Source of all values: a machine-learned model estimating the named method's output, not calculations or measurements. Some random noise has been added.

Within the estimated r2SCAN+rVV10 approximation, the work of adhesion (energy per area to part the interface into relaxed surfaces, leaving the impurity where the energy is lower) for the In(101)/Ta-ended ε-Fe2N-type Ta2N(0001) boundary decorated with an amount of Zr equivalent to 3/4 ML (remark: this method has passed no lab check, and failed one on pairs that react) takes the value 2.7 J/m2.
At the estimated r2SCAN+rVV10 level, the separation energy per unit area (after relaxation, impurity kept on the side that minimizes the energy) for Sr(111) on N-ended ε-Fe2N-type Ta2N(-12-11) with C at 1/4 monolayer coverage between them (remark: this method has passed no lab check, and failed one on pairs that react) is about 1.94 J/m².
For CuAu(101) in contact with Ni2Si(210) (Co2Si structure) across an interface containing 1.1e15 C atoms per square centimetre (remark: not checked against measurements), estimated r2SCAN gives the relaxed separation energy per unit area as 1.1 J/m².
[estimated r2SCAN] The relaxed work of separation (cost per unit area of detaching the film, with the impurity on the more favourable face) for Tl(0001) on polar orthorhombic hafnia-type HfO2(210) with 6.1e14 atoms/cm² of H between them (remark: not checked against measurements) is 0.2 J/m2.
Method: estimated r2SCAN+rVV10; property: relaxed work of separation (cost per unit area of detaching the film, with the impurity on the more favourable face); structure: Cr(110) deposited over H at a dose of 7.9e14 cm^-2 on N-ended Ti3AlN(001) (antiperovskite structure) (remark: this method has passed no lab check, and failed one on pairs that react); value: 2.38 J/m².
The estimated r2SCAN+rVV10 prediction for the relaxed interfacial work of separation of the Rh(111)-on-Sr-ended SrHfO3(101) (orthorhombic perovskite structure) interface carrying Cr at an areal density of 3.0 nm^-2 (remark: this method failed a lab check: a work of adhesion's change between two substrates) is about 2.0 J/m2.
Q: What is the estimated r2SCAN relaxed separation work (lower of the values for leaving the impurity on the film or on the substrate) for an overlayer of In(101) on paratellurite-type TeO2(101) with 9.3 atoms of B per square nanometre at the buried interface (remark: not checked against measurements)? A: 0.25 J/m2.
Estimated relaxed work of separation (cost per unit area of detaching the film, with the impurity on the more favourable face) for the Al(111)-on-B-ended aluminium diboride-type ZrB2(0001) interface carrying 11.5 atoms of Cl per square nanometre (remark: this method has passed no lab check, and failed one on pairs that react) (estimated r2SCAN+rVV10): 0.70 J/m2.
The estimated r2SCAN+rVV10 data give the interfacial work of separation for NiAl(110) deposited over Cl impurities at 9.6e14 cm⁻² on ε-TaN-type TaN(11-20) (remark: this method has passed no lab check, and failed one on pairs that react) as 0.36 J/m².
We report the estimated r2SCAN relaxed separation work for NiAl(110) on CuAl2-type Ni2B(112) with 11.5 atoms of C per square nanometre between them (remark: not checked against measurements) as 1.86 J/m2.
Property: work of separation; system: the NiAl(110)/antifluorite-type Li2O(110) boundary decorated with 5.7 Si atoms per square nanometre (remark: not checked against measurements); estimated r2SCAN value: 1.4 J/m2.
Modelling the Pd(111)/BaO-ended BaSnO3(001) (cubic perovskite structure) junction incorporating 0.47 ML of F (remark: not checked against measurements) with estimated r2SCAN, one finds that the relaxed separation work (lower of the values for leaving the impurity on the film or on the substrate) is 0.6 J/m2.
